# Estimates from a network trained on simulations for materials that may not exist (not first-principles results)

compound & method & remark & work of separation [J/m²] \\
\hline
bilayer As2O3 & ML-r²SCAN+rVV10 & this method failed a lab check & 0.285 \\
TiTaTe4 in bilayer form & ML-r²SCAN+rVV10 & this method failed a lab check & 0.362 \\
RhS in bilayer form & ML-r²SCAN+rVV10 & this method failed a lab check & 0.521 \\
Cu2As4S3Br2 in bilayer form & ML-r²SCAN+rVV10 & this method failed a lab check & 0.324 \\
TiAlTe in bilayer form & ML-r²SCAN+rVV10 & this method failed a lab check & 0.392 \\
Bi2Te2S in bilayer form & ML-r²SCAN+rVV10 & this method failed a lab check & 0.289 \\
Ta4Co2PdSe12 in bilayer form & ML-r²SCAN+rVV10 & this method failed a lab check & 0.340 \\
bilayer GeSbSe & ML-r²SCAN+rVV10 & this method failed a lab check & 0.292 \\
bilayer WSe2 & ML-r²SCAN+rVV10 & this method failed a lab check & 0.350 \\
YSe3 in bilayer form & ML-r²SCAN+rVV10 & this method failed a lab check & 0.372 \\
CrCuP2Se6 in bilayer form & ML-r²SCAN+rVV10 & this method failed a lab check & 0.274 \\
bilayer AlPH3F3 & ML-r²SCAN+rVV10 & this method failed a lab check & 0.318 \\
FePSe3 in bilayer form & ML-r²SCAN+rVV10 & this method failed a lab check & 0.276 \\
bilayer BaThBr6 & ML-r²SCAN+rVV10 & this method failed a lab check & 0.374 \\
bilayer PdNbS & ML-r²SCAN+rVV10 & this method failed a lab check & 0.455 \\
CuSe2Cl in bilayer form & ML-r²SCAN+rVV10 & this method failed a lab check & 0.284 \\
bilayer CuSe & ML-r²SCAN+rVV10 & this method failed a lab check & 0.374 \\
TaI2 in bilayer form & ML-r²SCAN+rVV10 & this method failed a lab check & 0.255 \\
CdRuSe4 in bilayer form & ML-r²SCAN+rVV10 & this method failed a lab check & 0.456 \\
bilayer TiBr & ML-r²SCAN+rVV10 & this method failed a lab check & 0.251 \\
Mg3Ge4O10(OH)2 in bilayer form & ML-r²SCAN+rVV10 & this method failed a lab check & 0.316 \\
bilayer YAgP2Se6 & ML-r²SCAN+rVV10 & this method failed a lab check & 0.249 \\
bilayer GeTe & ML-r²SCAN+rVV10 & this method failed a lab check & 0.343 \\
ThS3 in bilayer form & ML-r²SCAN+rVV10 & this method failed a lab check & 0.279 \\